Machine-learning estimates, not calculations

Rh(111) bonded to YSi(010) by ML-predicted r2SCAN+rVV10 (remark: this method has passed no lab check, and failed one on pairs that react) -> reversible work per unit area to separate the interface into two free surfaces 3.48 J m⁻²